Surrogate-model predictions

compound; space group; case; method; remark; result
3C-SiC; F-43m; K interstitial and the Nb_Si substitutional defect side by side; estimated HSE06; shallow levels aren't counted; transition level above valence band (+1/0) 2.19 eV
InGaZnO4; P2/m; nearest-neighbor pair of an extra, interstitial hydrogen atom and lithium in place of one indium atom, an ordered alloy; estimated HSE06; shallow levels aren't counted; transition level above valence band (+1/0) 0.39 eV
m-HfO2; -; nearest-neighbor pair of a Na atom occupying a Hf site and Fe at a Hf site; surrogate HSE06; shallow levels aren't counted; transition level above valence band (-1/-2) 1.31 eV
tetragonal SrTiO3; I4/mcm; S_O-Sc_Ti complex; surrogate HSE06; shallow levels aren't counted; transition level above valence band (+1/-1) 1.59 eV
α-quartz SiO2; P3221; Li on Si's site next to interstitial F; ML-HSE06; shallow levels aren't counted; ε(-2/-3) above the valence band maximum 4.84 eV
diamond; -; one N atom in an interstitial position and substitutional Bi on the C site on neighbouring sites; ML-HSE06; shallow levels aren't counted; energy of the +1/0 transition above the valence band top 1.47 eV
zinc-blende InP; -; C-on-P substitution adjacent to the Nb_In substitutional defect; ML-estimated HSE06; shallow levels aren't counted; E(+1/0) − E_VBM 1.12 eV
wurtzite AlN; P63mc; complex of W at a site normally held by Al and S on the N sublattice at nearest-neighbour separation; ML-predicted HSE06; shallow levels aren't counted; +3/+2 ionization level above the VBM 1.64 eV